Approximate values from a learned model for real and hypothetical materials (not simulated directly):

Calculations on chalcopyrite BeGeAs2 (102) (from the bulk band edges) with ML-r2SCAN yield a valence band maximum below the vacuum level of 5.1 eV. Calculations on a-LaSiWON (22.8 at.% La, 11.4 at.% Si, 2.6 at.% W, 60 at.% O and 3.2 at.% N) with ML-r2SCAN+rVV10 (remark: a learned potential made the glass) yield a Young's modulus of 76 GPa. Calculations on a dilute Ge dopant in Nb (columbium) in P63/mmc with ML-r2SCAN yield an enthalpy of dissolution of the solute from its elemental form of -1.1 eV. Calculations on Ca2ZrGe4O12 in Ama2 with ML-r2SCAN yield an effective mass (holes) of 4 m_0. Calculations on Ti3MnNb3C2 in R-3 with ML-r2SCAN yield a plasma frequency ω_p of 2.2 eV. With ML-HSE06, we obtain for K2FeSi3O9 (100) in P-1 (from the bulk band edges) a valence band maximum below the vacuum level of 6.7 eV. Calculations on crystalline V3ZrN4 on amorphous HfO2 with ML-r2SCAN (remark: a learned potential made the glass; this method failed a lab check) yield an effective workfunction Φ_eff of 3.8 eV. Calculations on the Ti-terminated TiB2(0001)–In(101) interface with ML-r2SCAN+rVV10 (remark: this method failed a lab check) yield an ideal work of separation of 3.3 J/m². Calculations on Ba4CeZrO8 in Cmmm with ML-r2SCAN yield a bulk modulus B_0 of 101 GPa. Calculations on I4/mmm Na3PaF8(110) on P-43m Cu3VS4(110) with ML-r2SCAN+rVV10 with HSE06 band edges yield an E_v(film) - E_v(substrate) of -4.8 eV. With ML-r2SCAN, we obtain for FrRaZnO (111) in F-43m a surface energy of 0.2 J/m². Calculations on SiCSe2O2 in I212121 with ML-r2SCAN yield a κ_L (avg., isotopically pure, 300 K, r2SCAN-BTE) of 3.2 W/mK.